Rough figures, taken from calculations and perturbed at random.

The approximate HSE06 number for the complex binding energy for neutral pair from neutral constituents (positive if bound) of P on Si's site next to interstitial Si in diamond cubic Si (Fd-3m) (remark: P_Si–Si_i(0) has rearranged away from the named sites) is 1.7 eV.
In this work, the complex binding energy for neutral pair from neutral constituents (positive if bound) for a defect pair of a F-for-O substitution and a Cl-for-O substitution in monoclinic zirconium dioxide at the approximate HSE06 level is 0.36 eV.
Result for interstitial H next to interstitial H in Cu2O (Pn-3m), approximate HSE06 level, complex binding energy for neutral pair from neutral constituents (positive if bound): about 0.86 eV.
Evaluating the complex binding energy for neutral pair from neutral constituents (positive if bound) for a defect pair of the O vacancy and a Ca-for-Ga substitution in beta-gallium(III) oxide (C2/m, no. 12) with approximate HSE06 gives about 1.9 eV.
Approximate HSE06 | Si on Y's site next to a vacancy of O in cubic Y2O3 (Ia-3) | complex binding energy for neutral pair from neutral constituents (positive if bound) | about 0.90 eV
For a defect pair of a Ge-for-Si substitution and a C-for-Si substitution in β-silicon nitride, the approximate HSE06 complex binding energy for neutral pair from neutral constituents (positive if bound) is about -0.19 eV.
Going by approximate HSE06, the complex binding energy for neutral pair from neutral constituents (positive if bound) for a defect pair of a Ge-for-Si substitution and a C-for-N substitution in β-silicon nitride should be about 0.24 eV.
The approximate HSE06 functional places the complex binding energy for neutral pair from neutral constituents (positive if bound) for a defect pair of an O interstitial defect and a Ge-for-Si substitution in 4H-silicon carbide (P6₃mc, no. 186) at about -0.25 eV.
For a defect pair of a Si-for-Zn substitution and a Na-for-Zn substitution in B4 zinc oxide (remark: a level of Na_Zn may be missing), the approximate HSE06 complex binding energy for neutral pair from neutral constituents (positive if bound) is 3.7 eV.
We consider a defect pair of a H interstitial defect and a Sc-for-Ga substitution in wurtzite gallium nitride (P6₃mc, no. 186), for which the approximate HSE06 complex binding energy for neutral pair from neutral constituents (positive if bound) is about 0.77 eV.
At the approximate HSE06 level, the complex binding energy for neutral pair from neutral constituents (positive if bound) for a defect pair of a H interstitial defect and a Zn-for-Ga substitution in zincblende gallium phosphide (F4̄3m, no. 216) is 2.26 eV.
Approximate HSE06 puts the complex binding energy for neutral pair from neutral constituents (positive if bound) for a defect pair of a H interstitial defect and an Al-for-Ga substitution in IGZO (P2/m, no. 10, chemically ordered alloy) at about 0.41 eV.
Method: approximate HSE06; property: complex binding energy for neutral pair from neutral constituents (positive if bound); structure: N on As's site next to a vacancy of Ga in zinc-blende GaAs (F-43m) (remark: v_Ga can rearrange into a lower defect); value: about 0.37 eV.
The complex binding energy for neutral pair from neutral constituents (positive if bound) for a vacancy of Zr next to interstitial H in HfZrO4 (Pc, an ordered alloy) (remark: the host may rearrange around v_Zr–H_i(0); v_Zr(0) can rearrange into a lower defect; the host may rearrange around v_Zr(0); v_Zr can rearrange into a lower defect), according to approximate HSE06, is about 4.71 eV.
